Calculated results with some random noise added

crystal & symmetry & system & method & remark & result \\
\hline
α-Al2O3 & R-3c & La_Al substitution beside C replacing an O atom & approximate HSE06 & - & position of the 0/-1 level above the VBM 4.42 eV \\
SiGe & F-43m & gallium migration by the interstitial mechanism, ordered zinc-blende, charge +1 & approximate r2SCAN & - & migration barrier (in all three dimensions) 1.34 eV \\
ZnTe & F-43m & P occupying one Te site with P occupying one Te site as its nearest neighbour & approximate HSE06 & - & neutral complex dissociation energy -0.19 eV \\
zinc-blende AlAs & F-43m & O_As-O_As complex & approximate HSE06 & the host may rearrange around O_As–O_As(0) & charge-neutral pair binding energy 2.29 eV \\
diamond cubic Si & Fd-3m & As-on-Si substitution next to S on the Si sublattice & approximate HSE06 & - & Fermi-level-dependent binding energy at the valence band's top -0.42 eV \\
beta-Ga2O3 & C2/m & C on O's site next to Ca on Ga's site & approximate HSE06 & the host may rearrange around C_O–Ca_Ga(+1) & ε(+1/0) above the valence band maximum 3.1 eV \\
wurtzite GaN & - & interstitially diffusing Cl carrying total charge -1 & approximate HSE06 & - & hopping barrier for long-range diffusion (within the (0 0 1) plane) 0.83 eV \\
zinc-blende CdTe & - & Te-site Cl with an adjacent Te vacancy in the +1 charge state & approximate HSE06 & The lowest form's or the saddle's largest moves, in the smaller cell and then in HSE06, add up to over 0.8 Å, so HSE06's value is less sure & migration barrier (in all three dimensions) 1.68 eV \\